Mg3CuRu2 (space group P4/mmm, tetragonal) was studied in ML-r²SCAN, where its predicted electronic band gap equals 0.00 eV.
Within ML-HSE, YZr2Cu12BrO16 (space group Fm-3m) is found to have a predicted electronic band gap of 0.00 eV.
Ba0.5Sr0.5HfO3/Ba0.5Sr0.5GeO3 on SrHfO3(001) was studied in an ML model of a dielectric-dependent hybrid+SOC (remark: this method failed a lab check), where its band offset CBM(Ba0.5Sr0.5GeO3) − CBM(Ba0.5Sr0.5HfO3) equals -3.70 eV.
Si0.71875Ge0.28125/Ge on Si0.875Sn0.125(001) was studied in ML-HSE06+SOC (remark: this method failed a lab check), where its band offset VBM(Si0.71875Ge0.28125) − VBM(Ge) equals -0.59 eV.